A fitted model's guesses for real and hypothetical materials (not calculations).

Calculations on CaCoN3 [Cmcm] with ML-r2SCAN yield an ω_p of 2.1 eV.
With ML-r2SCAN, we obtain for Si in dilute solid solution in Mn (manganese) [I-43m] an enthalpy of solution from the pure element of -1.0 eV.